Predictions of a model fitted to DFT for known or invented materials (not first-principles results):

## ZnAuCaSi2 in I-4m2
ML-r²SCAN results
energy of formation: -0.48 eV per atom

## Sr2FeBi3O8 in P31c
ML-r²SCAN results
energy of formation: -1.89 eV per atom

## Mo2InN3 in P-3m1
ML-r²SCAN results
energy of formation: -0.32 eV per atom

## La2CoNBa in I-4m2
ML-r²SCAN results
energy of formation: -0.43 eV per atom